Surrogate-model predictions

At the estimated r2SCAN+rVV10 level, a tetragonal V$_3$B$_2$(201)/cubic LaMg(110) junction shows an ideal work of separation (W$_{sep}$) of 3.03 J/m2.
At the estimated r2SCAN+rVV10 level, a rock-salt NdSb(100)/hexagonal MoC(10$\bar{1}$0) junction shows an ideal work of separation (W$_{sep}$) of 2.15 J/m2.
At the estimated r2SCAN+rVV10 level, the Ta-terminated CuAl2-type Ta$_2$B(001)/Cu(111) interface (remark: this method has passed no lab check, and failed one on pairs that react) shows a separation work of 4.12 J/m2.
According to estimated r2SCAN+rVV10, Im-3m Fe(110) on Pmc21 ScAlN2(010) [wurtzite (10-10)] (remark: this method failed a lab check: work of separation) has an ideal work of separation (W$_{sep}$) of 2.06 J/m2.
According to estimated r2SCAN+rVV10, a cubic LuMg(110)/tetragonal ZrO$_2$(100) junction (remark: this method failed a lab check: work of separation) has an ideal work of separation (W$_{sep}$) of 2.6 J/m2.
At the estimated r2SCAN+rVV10 level, a hexagonal CuScO$_2$(11$\bar{2}$0)/perovskite KMgH$_3$(110) junction shows an ideal work of separation (W$_{sep}$) of 1.15 J/m2.
At the estimated r2SCAN+rVV10 level, P63/mmc RhTe(10-10) on Pm-3m MgAg(111) shows an ideal work of separation (W$_{sep}$) of 1.6 J/m2.
At the estimated r2SCAN+rVV10 level, a tetragonal TiAl$_3$(112)/M'-GdTaO$_4$(001) junction (remark: this method failed a lab check: work of separation) shows an ideal work of separation (W$_{sep}$) of 1.6 J/m2.
According to estimated r2SCAN+rVV10, an α-Ti$_2$Se(010)/α2-Ti$_3$Al(0001) junction has an ideal work of separation (W$_{sep}$) of 3.28 J/m2.
At the estimated r2SCAN+rVV10 level, a hexagonal BaAg$_5$(0001)/matlockite-type PbBrF(001) junction (remark: this method failed a lab check: work of separation) shows an ideal work of separation (W$_{sep}$) of 0.44 J/m2.
According to estimated r2SCAN+rVV10, P4/mmm CoPt(100) on C2/m NbSb2(20-1) has an ideal work of separation (W$_{sep}$) of 3.25 J/m2.
At the estimated r2SCAN+rVV10 level, a half-Heusler TaRuSb(100)/cubic SrTiO$_3$(100) junction shows an ideal work of separation (W$_{sep}$) of 1.61 J/m2.
At the estimated r2SCAN+rVV10 level, a L12 HfIr$_3$(110)/cubic LaRh$_2$(111) junction shows an ideal work of separation (W$_{sep}$) of 3.9 J/m2.
According to estimated r2SCAN+rVV10, a bcc Nb(110)/cubic ScPt$_3$(111) junction has an ideal work of separation (W$_{sep}$) of 4.5 J/m2.
At the estimated r2SCAN+rVV10 level, a hexagonal CuS(0001)/cubic BeSe(111)A junction (remark: this method failed a lab check: work of separation) shows an ideal work of separation (W$_{sep}$) of 1.07 J/m2.
At the estimated r2SCAN+rVV10 level, a rhombohedral CrI$_3$(0001)/trigonal SrMg$_2$Sb$_2$(0001) junction shows an ideal work of separation (W$_{sep}$) of 0.3 J/m2.